| compound | space group | theory | result |
|---|---|---|---|
| Na3Sr2UO6 | No. 115 | ML-r2SCAN+U and HSE06 | total (electronic + ionic) dielectric constant 12.6 |
| Rb10MnGa9O20(OH)4 | No. 1 | ML-r2SCAN+rVV10 | bulk modulus B 41.8 GPa |